Estimated by a model fitted to DFT

Fm-3m Ir2P(111) on P63/mmc Pt2B(10-10) was studied in estimated r²SCAN+rVV10, where its work of separation equals 3.4 J/m². a FeAl3Si2(001)/TiSi2(010) (Fddd) stack was studied in estimated r²SCAN+rVV10, where its work of separation equals 3 J/m².